{"formula": "SrSO4", "sg": "No. 62", "case": "O_i", "xc": "ML-r2SCAN with HSE06 band edges", "remark": "further charges may be stable", "trap level Et − Ev (0/1−) [eV]": 3.42}
{"formula": "CaMgP2O7", "sg": "P-1", "case": "Li on Ca's site", "xc": "ML-r2SCAN with HSE06 band edges", "remark": "further charges may be stable", "trap level Et − Ev (0/1−) [eV]": 1.82}
{"formula": "InSe", "sg": "No. 194", "case": "Sb_Se", "xc": "ML-DD-RSH-CAM", "remark": "further charges may be stable", "trap level Et − Ev (0/1−) [eV]": 0.52}
{"formula": "Zr3SnO7", "sg": "No. 4", "case": "Si_Zr", "xc": "ML-r2SCAN with HSE06 band edges", "remark": "further charges may be stable", "trap level Et − Ev (0/1−) [eV]": 2.90}
{"formula": "Lu(SeO3)F", "sg": "No. 11", "case": "Zr_Lu", "xc": "ML-HSE06", "remark": "further charges may be stable", "trap level Et − Ev (0/1−) [eV]": 3.99}
{"formula": "CsSCN", "sg": "No. 62", "case": "Cl_S", "xc": "ML-r2SCAN+rVV10 with HSE06 band edges", "remark": "further charges may be stable", "trap level Et − Ev (0/1−) [eV]": 2.31}
{"formula": "ordered BeSn0.5Si0.5As2", "sg": "No. 82", "case": "Al_Si", "xc": "ML-HSE06", "remark": "further charges may be stable", "trap level Et − Ev (0/1−) [eV]": 0.03}
{"formula": "CaB2O6", "sg": "No. 162", "case": "V_O", "xc": "ML-DD-RSH-CAM", "remark": "further charges may be stable", "trap level Et − Ev (0/1−) [eV]": 5.30}
{"formula": "CaGe4O9", "sg": "No. 5", "case": "V_O", "xc": "ML-DD-RSH-CAM", "remark": "further charges may be stable", "trap level Et − Ev (0/1−) [eV]": 6.29}
{"formula": "SrLu2NiO5", "sg": "No. 62", "case": "V_O", "xc": "ML-r2SCAN with HSE06 band edges", "remark": "further charges may be stable", "trap level Et − Ev (0/1−) [eV]": 3.87}
{"formula": "Cu2MgSbO4", "sg": "No. 1", "case": "V_Cu", "xc": "ML-r2SCAN with HSE06 band edges", "remark": "further charges may be stable", "trap level Et − Ev (0/1−) [eV]": 0.32}
{"formula": "SrSb2F12", "sg": "No. 2", "case": "O_F", "xc": "ML-HSE06", "remark": "further charges may be stable", "trap level Et − Ev (0/1−) [eV]": 4.19}
{"formula": "ZnSiAsP", "sg": "No. 24", "case": "Li_Zn", "xc": "ML-r2SCAN with HSE06 band edges", "remark": "further charges may be stable", "trap level Et − Ev (0/1−) [eV]": 0.03}
{"formula": "FrAsBrF3", "sg": "C2/m", "case": "F vacancy", "xc": "ML-DD-RSH-CAM", "remark": "further charges may be stable", "trap level Et − Ev (0/1−) [eV]": 4.43}
{"formula": "YZn3As3", "sg": "P63/mmc", "case": "Li on Y's site", "xc": "ML-r2SCAN+rVV10 with HSE06 band edges", "remark": "further charges may be stable", "trap level Et − Ev (0/1−) [eV]": 0.00}
{"formula": "orthorhombic GaNdSrO₄", "sg": "Cmcm", "case": "Si substitutional on Nd", "xc": "ML-r2SCAN with HSE06 band edges", "remark": "further charges may be stable; 4f levels left out", "trap level Et − Ev (0/1−) [eV]": 3.97}
{"formula": "Ba2Mg(BO3)2", "sg": "R-3m", "case": "Dy on Ba's site", "xc": "ML-HSE06", "remark": "further charges may be stable; 4f levels left out", "trap level Et − Ev (0/1−) [eV]": 5.38}
{"formula": "RbNa2YSi6O15", "sg": "No. 74", "case": "Nb_Si", "xc": "ML-DD-RSH-CAM", "remark": "further charges may be stable", "trap level Et − Ev (0/1−) [eV]": 8.02}
{"formula": "ordered BeGeAs1.5P0.5", "sg": "No. 5", "case": "Cr_Ge", "xc": "ML-r2SCAN with HSE06 band edges", "remark": "further charges may be stable", "trap level Et − Ev (0/1−) [eV]": 0.73}
{"formula": "CuFe2Rh3S8", "sg": "No. 160", "case": "Rh_i", "xc": "ML-DD-RSH-CAM", "remark": "further charges may be stable", "trap level Et − Ev (0/1−) [eV]": 1.06}
{"formula": "AgTaO3", "sg": "No. 167", "case": "Co_Ta", "xc": "ML-DD-RSH-CAM", "remark": "further charges may be stable", "trap level Et − Ev (0/1−) [eV]": 0.96}
{"formula": "ordered Cs0.5K0.5Ca3GeAs", "sg": "No. 10", "case": "Sr_Cs", "xc": "ML-HSE06", "remark": "further charges may be stable", "trap level Et − Ev (0/1−) [eV]": 1.34}
{"formula": "Hg2NpO4", "sg": "No. 15", "case": "C_O", "xc": "ML-r2SCAN with HSE06 band edges", "remark": "further charges may be stable", "trap level Et − Ev (0/1−) [eV]": 1.66}
{"formula": "K3Al2As3", "sg": "No. 11", "case": "Mg_Al", "xc": "ML-HSE06", "remark": "further charges may be stable", "trap level Et − Ev (0/1−) [eV]": 0.27}